formula, space group, functional, states at the Fermi level [per eV per atom]
LaY2Mg3Rh2Pt, Amm2, ML-r2SCAN, 0.594
MgRuZn2, P4/mmm, ML-r2SCAN, 0.347
FeIn3, P-6m2, ML-r2SCAN, 0.416
CaLaPd5Ga2, P4/mmm, ML-r2SCAN, 0.378
ZrTi5Cu2Ni2, P-1, ML-r2SCAN, 0.79
Pd2AlSn, Imma, ML-r2SCAN, 0.256
Pd3Nb7, C2/m, ML-r2SCAN, 0.91
LaTm5Al3, P6_3/mcm, ML-r2SCAN, 0.92
Y2Rh5As2, P4/mmm, ML-r2SCAN, 0.406
Sr2In4GaAl3, C2/m, ML-r2SCAN, 0.230
Ba8PdAu3, R-3m, ML-r²SCAN+rVV10, 0.76
Sr2Au3Al4Sn, P-4m2, ML-r2SCAN, 0.397